Machine-learning estimates, not calculations

Crystal & Space group & Case & Theory & Result \\
\hline
GaInO$_{4}$Zn & P2/m, no. 10 & substitutional Nb on the In site paired with a Cr interstitial defect, ordered arrangement of the alloy atoms & ML-HSE06 & pair binding energy for (Nb$_{\mathrm{In}}$-Cr$_{\mathrm{i}}$)[3+] formed from Nb$_{\mathrm{In}}$[2+] + Cr$_{\mathrm{i}}$[1+] (positive = bound) -0.57 eV \\
beta-CSi & - & Li interstitial defect paired with a Ni interstitial defect & ML-HSE06 & pair binding energy for (Li$_{\mathrm{i}}$-Ni$_{\mathrm{i}}$)[1+] formed from Li$_{\mathrm{i}}$[1+] + Ni$_{\mathrm{i}}$[0] (positive = bound) 0.29 eV \\
β-Ga2O3 & C2/m & Sn on Ga's site next to interstitial N & estimated HSE06 & pair binding energy for (Sn$_{\mathrm{Ga}}$-N$_{\mathrm{i}}$)[0] formed from Sn$_{\mathrm{Ga}}$[1+] + N$_{\mathrm{i}}$[1-] (positive = bound) 0.62 eV \\
zinc-blende GaAs & F-43m & Ag on Ga's site next to Br on As's site & estimated HSE06 & pair binding energy for neutral pair from neutral constituents (positive = bound) 3.02 eV \\
rutile O$_{2}$Sn & P4$_{2}$/mnm, no. 136 & vacant Sn site paired with a Co interstitial defect & estimated HSE06 & pair binding energy for (Va$_{\mathrm{Sn}}$-Co$_{\mathrm{i}}$)[3+] formed from Va$_{\mathrm{Sn}}$[0] + Co$_{\mathrm{i}}$[3+] (positive = bound) 2.4 eV \\
diamond-cubic Ge & Fd$\bar{3}$m, no. 227 & Fe interstitial defect paired with a Na interstitial defect & surrogate HSE06 & pair binding energy for neutral pair from neutral constituents (positive = bound) 0.17 eV \\
α-Al2O3 & R-3c & Si on Al's site next to interstitial K & surrogate HSE06 & pair binding energy for (Si$_{\mathrm{Al}}$-K$_{\mathrm{i}}$)[2+] formed from Si$_{\mathrm{Al}}$[1+] + K$_{\mathrm{i}}$[1+] (positive = bound) -0.29 eV \\
monoclinic O$_{2}$Zr & P2$_{1}$/c, no. 14 & substitutional Be on the Zr site paired with substitutional Y on the Zr site & ML-HSE06 & pair binding energy for Fermi level at the host's own trapped hole's level (positive = bound) 1.13 eV \\
molybdenite (MoS$_{2}$) & P6$_{3}$/mmc, no. 194 & substitutional B on the Mo site paired with substitutional Sb on the Mo site & estimated HSE06 & pair binding energy for (B$_{\mathrm{Mo}}$-Sb$_{\mathrm{Mo}}$)[2-] formed from B$_{\mathrm{Mo}}$[1-] + Sb$_{\mathrm{Mo}}$[1-] (positive = bound) -0.12 eV \\
HfO$_{4}$Zr & Pc, no. 7 & substitutional Sr on the Hf site paired with a F interstitial defect, ordered arrangement of the alloy atoms & surrogate HSE06 & pair binding energy for n-type limit, E$_{F}$ = E$_{c}$ (positive = bound) 0.42 eV \\
zinc-blende InP & F-43m & Cl on P's site next to a vacancy of In & ML-predicted HSE06 & pair binding energy for n-type limit, E$_{F}$ = E$_{c}$ (positive = bound) 2.39 eV \\
rocksalt MgO & - & substitutional Al on the Mg site paired with a N interstitial defect & estimated HSE06 & pair binding energy for E$_{F}$ = E$_{v}$ + E$_{g}$/2 (positive = bound) 0.85 eV \\
zinc-blende SiGe & F-43m & B on Ge's site next to S on Ge's site, an ordered alloy & ML-predicted HSE06 & pair binding energy for (B$_{\mathrm{Ge}}$-S$_{\mathrm{Ge}}$)[1-] formed from B$_{\mathrm{Ge}}$[1-] + S$_{\mathrm{Ge}}$[0] (positive = bound) 0.1 eV \\
o-HfO$_{2}$ & Pca2$_{1}$, no. 29 & substitutional W on the Hf site paired with a Fe interstitial defect & ML-predicted HSE06 & pair binding energy for (W$_{\mathrm{Hf}}$-Fe$_{\mathrm{i}}$)[4+] formed from W$_{\mathrm{Hf}}$[2+] + Fe$_{\mathrm{i}}$[2+] (positive = bound) -0.29 eV \\
alpha-quartz SiO2 & P3221 & N on O's site next to Re on Si's site & estimated HSE06 & pair binding energy for (N$_{\mathrm{O}}$-Re$_{\mathrm{Si}}$)[2-] formed from N$_{\mathrm{O}}$[1-] + Re$_{\mathrm{Si}}$[1-] (positive = bound) -0.53 eV \\
2H-WS2 & P63/mmc & K on W's site next to interstitial Na & ML-estimated HSE06 & pair binding energy for (K$_{\mathrm{W}}$-Na$_{\mathrm{i}}$)[0] formed from K$_{\mathrm{W}}$[1-] + Na$_{\mathrm{i}}$[1+] (positive = bound) 0.87 eV \\